These calculated values have been blurred a little, so none is exact

[approximate hybrid DFT (HSE06)] wurtzite zinc oxide (space group P6₃mc), nearest-neighbor Na_Zn–Cu_Zn pair (remark: a level of Na_Zn may be missing): association energy ((Cu_Zn-Na_Zn)× formed from Cu_Zn• + Na_Zn′, positive means attraction) = 0.46 eV
[approximate hybrid DFT (HSE06)] baddeleyite-type hafnia, nearest-neighbor Cuᵢ–N_O pair: association energy ((N_O-Cuᵢ)× formed from N_O′ + Cuᵢ•, positive means attraction) = 1.24 eV
[approximate hybrid DFT (HSE06)] HfZrO₄ (HZO) (space group Pc), nearest-neighbor Ti_Hf–Sr_Hf pair, ordered alloy structure: association energy (E_F = E_v + E_g/2, positive means attraction) = -0.03 eV
[approximate hybrid DFT (HSE06)] c-indium(III) oxide, nearest-neighbor F_O–C_O pair: association energy ((C_O-F_O)• formed from C_O•• + F_O• + 2 e⁻, positive means attraction) = 0.49 eV
[approximate hybrid DFT (HSE06)] cubic indium phosphide (space group F4̄3m), nearest-neighbor P_In–Mg_In pair: association energy ((Mg_In-P_In)′ formed from Mg_In′ + P_In×, positive means attraction) = -0.51 eV
[approximate hybrid DFT (HSE06)] h-boron nitride, nearest-neighbor V_N–Si_B pair: association energy ((Si_B-V_N)′ formed from Si_B′ + V_N×, positive means attraction) = 4.32 eV
[approximate hybrid DFT (HSE06)] α-aluminum oxide (space group R3̄c), nearest-neighbor Ti_Al–C_Al pair: association energy ((C_Al-Ti_Al)•• formed from C_Al• + Ti_Al•, positive means attraction) = 0.39 eV
[approximate hybrid DFT (HSE06)] α-tin monoxide, nearest-neighbor Hᵢ–V_O pair (remark: the atom fills the vacancy): association energy (neutral pair from neutral constituents, positive means attraction) = 1.75 eV